Estimated by a model fitted to DFT

compound, space group, case, theory, remark, result
HfO2, Pca21, Lu on Hf's site next to Sr on Hf's site, ML-predicted HSE06 hybrid DFT, -, "complex binding energy (neutral defects, energy cost of separating the pair) 0.54 eV"
Si, -, Ni_i–Co_i pair, surrogate HSE06 hybrid DFT, shallow levels aren't counted, donor level (+1/0) above E_v 1.02 eV
ZnO, -, Y_Zn–N_O pair, ML-predicted HSE06 hybrid DFT, -, "complex binding energy (neutral defects, energy cost of separating the pair) 1.81 eV"
4H-SiC, -, Be_Si–Ag_Si pair, ML-HSE06 hybrid DFT, shallow levels aren't counted, acceptor level (0/-1) above E_v 0.6 eV
α-quartz SiO2, P3221, F on O's site next to interstitial K, ML-predicted HSE06 hybrid DFT, shallow levels aren't counted, transition level (+2/0) above E_v 3.86 eV
θ-Al2O3, "C2/m, monoclinic", "interstitial As diffusion, +5 charge state", surrogate HSE06 hybrid DFT, -, migration barrier 2.21 eV
monoclinic ZrO2, "P2_1/c, monoclinic", "interstitial Sc diffusion, +1 charge state", surrogate r2SCAN meta-GGA, -, migration barrier 2.33 eV
GaN, -, Y_Ga–Mo_Ga pair, estimated HSE06 hybrid DFT, -, "complex binding energy (Mo_Ga^{+1} + Y_Ga^{0} → (Mo_Ga–Y_Ga)^{+1}, energy cost of separating the pair) 0.18 eV"
AlN, -, "interstitial Mg diffusion, neutral", ML-estimated r2SCAN meta-GGA, -, migration barrier 1.21 eV
monoclinic ordered Hf0.5Zr0.5O2, "Pc, monoclinic", "Ti_Zr–As_Hf pair, an ordered alloy", ML-estimated HSE06 hybrid DFT, shallow levels aren't counted, transition level (+1/-1) above E_v 3.44 eV
zinc-blende ZnS, -, Ta_Zn–C_Zn pair, estimated HSE06 hybrid DFT, shallow levels aren't counted, transition level (+3/+1) above E_v 1.14 eV
zinc-blende Si0.5Ge0.5, "F-43m, cubic", "Mg_Si–Mg_Si pair, an ordered alloy", ML-HSE06 hybrid DFT, -, "complex binding energy (Mg_Si^{0} + Mg_Si^{0} → (Mg_Si–Mg_Si)^{0}, energy cost of separating the pair) 0.3 eV"
sinoite (Si2N2O), -, H_i–Mg_Si pair, ML-HSE06 hybrid DFT, -, "complex binding energy (Mg_Si^{0} + H_i^{+1} → (Mg_Si–H_i)^{+1}, energy cost of separating the pair) 1.25 eV"